Machine-learning estimates, not calculations

crystal, symmetry, system, functional, migration barrier [eV]
GaP, F-43m, "vanadium migration by the interstitial mechanism, zinc-blende, charge +1", ML-estimated HSE06 hybrid DFT, 1.1